Output of a DFT surrogate for real and hypothetical materials.

Pd3C2 (No. 162), (0001) slab by ML-r²SCAN → E_vac − EF 4.70 eV
La4Ag2AuAl (R-3m) by ML-r²SCAN → plasma frequency 3.18 eV